ML-r2SCAN predicts that the O-terminated diamond(100)/Sc3RuC4 interface has an interface energy of -4.9 J/m². ML-r2SCAN gives the AlSb(001)/TaC interface an interface energy of 1.6 J/m². ML-r2SCAN gives the ZnTe(001)/ZrNi interface an interface energy of 0.3 J/m². ML-r2SCAN gives the AlGaAs2(001)/ScAu interface an interface energy of 0.0 J/m². ML-r2SCAN gives the AlN(000-1)/Er3Si5 interface an interface energy of 1.3 J/m². ML-r2SCAN predicts that the Si(111)/PtGa2 interface, with S segregated at the interface has an interface energy of 0.4 J/m². ML-r2SCAN gives the N-terminated diamond(111)/YB2 interface an interface energy of 4.2 J/m². ML-r2SCAN predicts that the Ga2AsSb(001)/Rh interface has an interface energy of -0.5 J/m². ML-r2SCAN predicts that the SiGe(100)/RuB2 interface has an interface energy of 1.3 J/m². ML-r2SCAN predicts that the GaN(10-10)/PtSi interface has an interface energy of 1.0 J/m². ML-r2SCAN predicts that the Ga2AsP(001)/YPt3 interface has an interface energy of 0.2 J/m². ML-r2SCAN predicts that the AlP(001)/Y2C interface has an interface energy of -0.9 J/m².